Estimates for ideal, clean interfaces

NaCl-type PaN(111)/hexagonal InN(0001)B by ML-estimated r²SCAN+rVV10 (remark: this method failed a lab check: work of separation) → ideal work of separation (W_sep) 6.6 J/m^2
Cc Cu2SnS3(010) on Cmce BaSiN2(010) by ML-estimated r²SCAN+rVV10 → ideal work of separation (W_sep) 0.7 J/m^2
body-centered cubic K(100)/orthorhombic ScAlO3(100) by ML-estimated r²SCAN+rVV10 (remark: this method failed a lab check: work of separation) → ideal work of separation (W_sep) 0.7 J/m^2
Cmcm Nb2B3(010) on I4/mmm ZrH2(101) by ML-estimated r²SCAN+rVV10 → ideal work of separation (W_sep) 3.4 J/m^2
face-centered cubic Au(100)/half-Heusler ZrCoBi(110) by ML-estimated r²SCAN+rVV10 (remark: this method failed a lab check: work of separation) → ideal work of separation (W_sep) 2.4 J/m^2
P4/nmm PrOCl(001) on Fm-3m LiCl(100) by ML-estimated r²SCAN+rVV10 → ideal work of separation (W_sep) 0.2 J/m^2
orthorhombic FeP2(010)/wurtzite-derived Zn2PN3(100) by ML-estimated r²SCAN+rVV10 → ideal work of separation (W_sep) 1.3 J/m^2
Imma BaAg2(121) on P213 CoSi(110) by ML-estimated r²SCAN+rVV10 → ideal work of separation (W_sep) 2 J/m^2
Ag(001) on Nb2C(01−12) (anti-CdI2 structure) by ML-estimated r²SCAN+rVV10 (remark: this method has passed no lab check, and failed one on pairs that react) → separation work 2.3 J/m^2
cubic ZnSe(110)/rhombohedral KTbS2(10-14) by ML-estimated r²SCAN+rVV10 → ideal work of separation (W_sep) 0.5 J/m^2
Ia-3 Pr2O3(110) on F-43m SiGe(110) by ML-estimated r²SCAN+rVV10 → ideal work of separation (W_sep) 1.8 J/m^2
cubic Pd16S7(110)/cubic YIr2(110) by ML-estimated r²SCAN+rVV10 → ideal work of separation (W_sep) 3.6 J/m^2